Estimates, from a fitted model

# ML-estimated hardness [GPa]
Ta0.52W0.48C | 16.5
Cu0.03P0.4As1.54Te2.94 | 1.23
GeBMo (Cmcm) | 12.2
RbAlZn2F8 | 3.10
Gd4Zn7 | 2.76
Tl4PS3 | 0.74
ScZn3B | 6.1
Ru6CoAl7Fe2Ge4 | 7.3
ZrYTl | 2.69
HoN12 (Fm-3m) | 1.63
ErCd2Bi2 | 1.20
Al0.89Ga0.11 | 1.86
F3Pt4 | 3.03
Al5SiB2 | 6.3
GdRu3B | 7.6
Dy0.6Ta0.4B2 | 18.4
NaGa3Sb2S2 | 2.78
AgEuGdS3 | 1.83
Pt2B | 6.7
Ta3Nb3Fe7 | 13.0
Co2Sn1.08Zr1.92 | 9.4
SeZr6 | 4.21
CoBiSe | 5.4
BIr | 14.6
V5In | 4.41
Gd2.99Nd0.01Sc1.994Cr0.006Ga3O12 | 11.7
CaSn6 | 0.96
Hf17Si31 | 10.7
AlCr2O | 6.8
GdGa12 | 3.26
Bi2.92Pb0.02Te1.01Pd0.0865Se1.6435S0.32 | 0.98
HoAl2Pd2 (I4/mmm) | 4.84